Surrogate-model predictions

With surrogate HSE06 hybrid DFT, we obtain for the Re–Se complex (Re_{Si}–Se_{O}) in alpha-quartz SiO₂ a pairing energy for Re_{Si}²⁺ + Se_{O}¹⁺ -> (Re_{Si}–Se_{O})³⁺ (> 0 is attractive) of 0.13 eV.
With surrogate HSE06 hybrid DFT, we obtain for the C–Cd complex (C_{O}–Cd_{Hf}) in monoclinic HfO₂ a pairing energy for EF at midgap (> 0 is attractive) of 3.05 eV.
Calculations on B on C's site next to La on Si's site in 4H-SiC [P63mc] with ML-predicted HSE06 hybrid DFT yield a pairing energy for B_{C}⁰ + La_{Si}⁰ -> (B_{C}–La_{Si})⁰ (> 0 is attractive) of 1.84 eV.
Calculations on the B–Cu complex (B_{Zr}–Cu_{Zr}) in ordered Hf₀.₅Zr₀.₅O₂ [No. 7] (an ordered alloy) with ML-estimated HSE06 hybrid DFT yield a pairing energy for neutral defects (> 0 is attractive) of 1.32 eV.
With ML-estimated HSE06 hybrid DFT, we obtain for the Ca–Ta complex (Ca_{Al}–Ta_{Al}) in alpha-Al₂O₃ a pairing energy for Ca_{Al}⁰ + Ta_{Al}²⁺ -> (Ca_{Al}–Ta_{Al})²⁺ (> 0 is attractive) of 0.47 eV.
With surrogate r2SCAN meta-GGA, we obtain for interstitial Re diffusion in GaN [No. 186] (wurtzite, q=0) a migration barrier of 1.11 eV.
With ML-estimated HSE06 hybrid DFT, we obtain for Ge on B's site next to Y on B's site in h-BN [P63/mmc] a pairing energy for Ge_{B}¹⁺ + Y_{B}¹⁺ -> (Ge_{B}–Y_{B})²⁺ (> 0 is attractive) of -0.25 eV.
With ML-estimated HSE06 hybrid DFT, we obtain for Ca on Ge's site next to P on Ge's site in rutile GeO2 [P42/mnm] (remark: shallow levels aren't counted) an acceptor ionization energy (0/1-) of 1.06 eV.
With ML-estimated HSE06 hybrid DFT, we obtain for the Re–Sb complex (Re_{Si}–Sb_{Si}) in diamond cubic Si a pairing energy for Re_{Si}⁰ + Sb_{Si}¹⁺ -> (Re_{Si}–Sb_{Si})¹⁺ (> 0 is attractive) of 0.28 eV.
Calculations on interstitial Ru diffusion in ZrO₂ [No. 14] (monoclinic, q=+3) with surrogate HSE06 hybrid DFT yield a migration barrier of 3.25 eV.
Calculations on the Ga–W complex (Ga_{Al}–W_{Al}) in 2H-AlN with ML-predicted HSE06 hybrid DFT (remark: shallow levels aren't counted) yield an acceptor ionization energy (0/1-) of 4.87 eV.
Calculations on the vacancy–Li complex (V_{O}–Liᵢ) in monoclinic Ga₂O₃ with ML-predicted HSE06 hybrid DFT (remark: shallow levels aren't counted) yield a charge-state transition level (3+/1+) referenced to the VBM of 2.39 eV.